# Machine-learning estimates for possibly hypothetical materials

Pd/Si(110) interface, with Li segregated at the interface by ML-r²SCAN -> interface energy -3.73 J/m^2
Mg2N3Ta (space group P21/c), temperature: 300 by ML-r²SCAN -> Tr(κ_L)/3 of the isotopically pure material at 300 K (BTE, r2SCAN functional) 8.8 W/m·K
Ti2AsS2 homobilayer by ML-r²SCAN+rVV10 (remark: this method failed a lab check) -> W_sep 0.370 J/m^2
Lu3Ta on amorphous Al2O3 by ML-r²SCAN (remark: a learned potential made the glass) -> rigid work of separation 4.14 J/m^2
Pb(111)/1L Sb2Te3 by ML-r²SCAN+rVV10 -> unrelaxed W_sep 0.45 J/m^2
CoCr3P6Te2O24 (space group P1) by ML-HSE -> predicted E_g 2.29 eV
F6GeK2 (space group P-3m1), B interstitial (B_i), in the growth that favours it most by ML-r²SCAN with HSE06 band edges (remark: further charges may be stable) -> formation energy (E_F = E_g/2) 2.12 eV
Al6NbV (space group P4/mmm) by ML-r²SCAN -> predicted E_g 0.00 eV